Estimated by a model fitted to DFT

Formula	Symmetry	Case	Functional	Remark	Result
diamond cubic Si	Fd-3m	Se on Si's site next to interstitial Na	ML-estimated HSE06 hybrid DFT	shallow levels aren't counted	(+/2+) double donor level above the valence band 0.21 eV
w-aluminum nitride	-	(Na_i–Zr_Al) defect complex	ML-estimated HSE06 hybrid DFT	-	binding energy E_b (Fermi energy at the conduction band edge, energy released on pairing) 1.34 eV
beta-silicon nitride	-	(Li_Si–I_N) defect complex	ML-estimated HSE06 hybrid DFT	-	binding energy E_b (I_N^× + Li_Si′′′ ⇌ (I_N-Li_Si)′′′, energy released on pairing) 1.84 eV
zinc-blende GaP	F-43m	Mo on Ga's site next to Sr on Ga's site	ML-estimated HSE06 hybrid DFT	shallow levels aren't counted	(0/+) donor level above the valence band 0.66 eV